Please note that all values here are machine-learned estimates of the indicated method's results, not actual calculations or measurements. Some random noise has been added.

[ML-estimated r2SCAN+rVV10] The relaxed work of separation (impurity left on the energetically preferred surface) for Au(111) deposited over 1.3e15 S atoms per square centimetre on Sr-ended cubic perovskite-type SrVO3(001) (remark: this method has passed no lab check, and failed one on pairs that react) is 0.7 J/m².
For an interface between Mo3Ge and Ge(001) containing the Na interstitial (remark: an idealized interface), the energy of segregation (dopant at the optimal interface site minus dopant in the semiconductor) at the ML-estimated r2SCAN level of theory is -1.75 eV.
With exchange and correlation described by ML-estimated r2SCAN, the interface segregation energy (referenced to the dopant inside the semiconductor, negative if the best interface site attracts it) for one S atom in place of a host Si atom in the interfacial region of YGe (CrB type)/Si(110) (remark: an idealized interface) is -3.1 eV.
In the case of a single H interstitial paired with Al at a site normally held by Ge at nearest-neighbour distance in SiGe, ordered as zinc blende (the real alloy is random) (remark: all defects neutral), the pair binding energy from ML-estimated HSE06 is 1.96 eV.
The short answer is that the ML-estimated r2SCAN relaxed interfacial work of separation for the Ni(001)/Nb2O5(110) (B-type pentoxide structure) stack with 1.4e15 F atoms per square centimetre between the layers (remark: not checked against measurements) is 0.3 J/m².
For a system consisting of a vacant site bordered by one Mg and three C in substitutional positions in Ge (remark: all defects neutral), the ML-estimated HSE06 cumulative binding energy is about 2.4 eV.
With exchange and correlation described by ML-estimated r2SCAN+rVV10, the relaxed separation work for β-YF3-type YF3(010) coated with Y(0001), with N at an areal density of 8.1 nm^-2 at the boundary (remark: this method failed a lab check: a work of adhesion's change between two substrates) is 1.3 J/m2.
If you need the relaxed separation work for an overlayer of Re(0001) on rock salt-type NbN(001) with 6.2 atoms/nm² of S at the buried interface (remark: this method has passed no lab check, and failed one on pairs that react), ML-estimated r2SCAN+rVV10 gives 0.9 J/m2.
The ML-estimated HSE06 functional places the association energy (energy released on pairing, with all species neutral) for a pair of adjacent defects in SnO2 (P42/mnm) comprising the N-on-O substitution and a single Ni interstitial at 3.0 eV.
What does ML-estimated r2SCAN+rVV10 give for the relaxed separation work of the interface between Bi(0001) and MgO(001) (rock salt structure) containing 2/3 ML of O (remark: this method failed a lab check: a work of adhesion's change between two substrates)? 0.51 J/m².
The predicted best-site segregation energy for the Te-on-Si substitution at the boundary between Si(110) and a film of EuSi2 (ThSi2 type) (remark: an idealized interface), using ML-estimated r2SCAN, is about -3.12 eV.
With ML-estimated HSE06, the association energy (energy released on pairing, with all species neutral) for a defect pair in bixbyite Sc2O3 with Ni at an interstitial site next to one Si atom in place of a host O atom is about 4.55 eV.
